Estimates, from a fitted model

# ML-estimated band-gap energy [electronvolts]; ML-estimated Debye temperature [K]; ML-estimated atomic volume [Å³]
Nd₁₀OS₁₄: 2.68, 290, 23
Ca₂.₇Be₀.₃PI₃: 2.72, 200, 33
Cu₂CdNi₀.₂₅Ge₀.₇₅O₄: 2.17, 330, 12.5
Cs₂InAgBr₅.₁I₀.₉: 2.39, 130, 36
H₆C₈IF₂: 3.02, 200, 12.4
Ce2Sn9Mo3O22: 1.95, 280, 15.9
Tl₅.₂₅K₀.₇₅CuTe₂O₁₀: 2.30, 200, 17.5
Mg₀.₉₅Fe₀.₀₅Se: 3.49, 350, 21